Machine-learning estimates for possibly hypothetical materials (not simulated directly)

1. HoGaSb2O8 (space group R3): ML-r2SCAN Fröhlich electron-phonon coupling parameter for holes 6.8
2. KCa(CO3)F (space group P-6m2): ML-r2SCAN Fröhlich electron-phonon coupling parameter for holes 8.8
3. Sr6CaHf(BO3)6 (space group R-3): ML-r2SCAN Fröhlich electron-phonon coupling parameter for holes 12.3
4. Mg4Ta2O9 (space group P-3c1): ML-r2SCAN Fröhlich electron-phonon coupling parameter for holes 4.7
5. BiGaS (space group P-42m): ML-r2SCAN Fröhlich electron-phonon coupling parameter for holes 0.47
6. Cs2UTe4 (space group Pbam): ML-r2SCAN Fröhlich electron-phonon coupling parameter for holes 1.89
7. Al2Te5 (space group I-43m): ML-r2SCAN+rVV10 and r2SCAN Fröhlich electron-phonon coupling parameter for holes 1.01
8. α-Na2UO4: ML-r2SCAN Fröhlich electron-phonon coupling parameter for holes 5.4
9. Al5Y3O12 (space group I212121): ML-r2SCAN Fröhlich electron-phonon coupling parameter for holes 5.9
10. YZrF7 (space group P21): ML-r2SCAN Fröhlich electron-phonon coupling parameter for holes 20.3
11. Y4Pb4O11 (space group Pm): ML-r2SCAN Fröhlich electron-phonon coupling parameter for holes 3.7
12. La2Th3Ti3H6O12 (space group C2/m): ML-r2SCAN Fröhlich electron-phonon coupling parameter for holes 3.8
13. C12H10CdN2O8 (space group P2/c): ML-r2SCAN+rVV10 and r2SCAN Fröhlich electron-phonon coupling parameter for holes 6.1
14. Cs3Y(BO3)2 (space group Pnnm): ML-r2SCAN Fröhlich electron-phonon coupling parameter for holes 8.2
15. NdEuCu3P2S5 (space group P-1): ML-r2SCAN Fröhlich electron-phonon coupling parameter for holes 2.65
16. SrAlH5 (space group Pna21): ML-r2SCAN Fröhlich electron-phonon coupling parameter for holes 2.17